Estimates only: a machine-learned model predicted what each named method would give, and no value below is a calculation or measurement. Some random noise has been added.

With the surrogate HSE06 functional, the binding energy (cost of moving the two defects far apart, all species neutral) for La occupying one Si site directly beside substitutional Ga on the Si site in SiGe, ordered as zinc blende (the real alloy is random) works out to 0.9 eV.
Property: neutral-state binding energy; system: a pair of adjacent defects in SiGe, ordered as zinc blende (the real alloy is random) comprising the W_i defect and the N_i defect; surrogate HSE06 value: 1.4 eV.
For a layer of Tl(0001) on a substrate of molybdenum disilicide-type MoSi2(001) with 2.9e14 atoms/cm² of H sandwiched between them (remark: this method has passed no lab check, and failed one on pairs that react), surrogate r2SCAN+rVV10 gives the relaxed film-substrate work of separation as about 1.3 J/m².
Q: What is the surrogate r2SCAN work of separation (relaxed, with the impurity staying on whichever surface gives the lower energy) for the Mo(110)/ZrO2(210) (polar orthorhombic hafnia structure) boundary decorated with 5.2 atoms of P per square nanometre (remark: not checked against measurements)? A: 0.49 J/m².
The predicted work of separation (relaxed separated slabs minus the joined interface, per unit area, with the impurity on its preferred side) for Ti-ended Ti2AlC(0001) (211 MAX structure) covered first with 4.1e14 atoms/cm² of S and then with Ca(111) (remark: this method has passed no lab check, and failed one on pairs that react), using surrogate r2SCAN+rVV10, is 2.1 J/m2.
For the binding energy for bulk 2H-WS2 with one Ga atom in place of a host W atom sitting right next to Te at a site normally held by S (remark: all defects neutral), the surrogate HSE06 value is 0.4 eV.
